Neural-network predictions for possibly hypothetical materials (not calculations):

ML-HSE06 run on tetragonal Ca2Al(TeO4)2ClF2·4H2O (space group I4/m) finished: high-frequency dielectric constant ε∞ = 2.7
ML-HSE06 run on rhombohedral PbZrO3 (space group R-3c) finished: high-frequency dielectric constant ε∞ = 5.6
ML-r2SCANh run on monoclinic Li2Hf2CdW2Se7O5 (space group C2) finished: high-frequency dielectric constant ε∞ = 6.8
ML-r2SCAN run on monoclinic ZrPN3 (space group C2/c) finished: high-frequency dielectric constant ε∞ = 6.7
ML-r2SCAN and r2SCAN+rVV10 run on rhombohedral CsK2AcI6 (space group R3) finished: high-frequency dielectric constant ε∞ = 2.9
ML-r2SCANh run on CdMgSb4 (space group F222) finished: high-frequency dielectric constant ε∞ = 13
ML-r2SCAN run on rhombohedral Zr4Ti2InRuO15 (space group R3) finished: high-frequency dielectric constant ε∞ = 6.1
ML-r2SCAN run on AgMgCaInTe4 (space group I-4) finished: high-frequency dielectric constant ε∞ (r2SCAN) = 6.2
ML-HSE06 run on triclinic AgCu2BeF8 (space group P-1) finished: high-frequency dielectric constant ε∞ = 2.9
ML-r2SCAN run on rhombohedral ZnSnB6P3 (space group R3m) finished: high-frequency dielectric constant ε∞ (r2SCAN) = 11
ML-HSE06 run on orthorhombic BaGd2ZnO5 (space group Immm) finished: high-frequency dielectric constant ε∞ = 4.1
ML-r2SCAN run on triclinic K2VTe3 (space group P-1) finished: high-frequency dielectric constant ε∞ (r2SCAN) = 6.0
ML-r2SCANh run on tetragonal ordered Mg0.25Zn0.75Se (space group I-42m) finished: high-frequency dielectric constant ε∞ = 5.5
ML-r2SCAN run on monoclinic Sr2SnO4 (space group C2) finished: high-frequency dielectric constant ε∞ = 3.6
ML-r2SCAN and r2SCAN+rVV10 run on RbUAsCl9 (space group Cmm2) finished: high-frequency dielectric constant ε∞ = 3.3
ML-HSE06 run on monoclinic Sr2Co2ClF7 (space group P21/m) finished: high-frequency dielectric constant ε∞ = 2.4